compound & space group & system & method & surface energy [J/m2] \\
\hline
monoclinic Na₂Sn₂O₅ & No. 12 & (110) surface plane & ML-r2SCAN & 0.77 \\
Pb7ZrSi8Te16 & P1 & (010) surface & ML-r2SCAN & 0.20 \\